# Learned estimates of DFT results (not first-principles results)

ML-r²SCAN gives TaCr5 (P21/m) a density of states at the Fermi level of 0.32 per eV per atom.
ML-r²SCAN predicts that Mo5Tc3 (Cmmm) has a volume dependence of the magnetic moment, ∂ln m/∂ln V of 8.3.
ML-r²SCAN predicts that V4Sb6PdPtRh8 (P-1) has a stiffness coefficient c66 of 65 GPa.
ML-r2SCAN+rVV10 shifted to the HSE06 gap predicts that CaHfAg2Br7Cl (I-4m2) has a predicted absorption edge offset above E_g of 0.19 eV.